# Machine-learning estimates for known or invented materials (not first-principles results)

ML-DFT (r2SCAN) run on AuSb2Zn [No. 166] finished: dielectric loss factor ε″ at 633 nm wavelength = 17.7
ML-DFT (r2SCAN) run on AgFe4Pt [No. 123] finished: dielectric loss factor ε″ at 633 nm wavelength = 18.5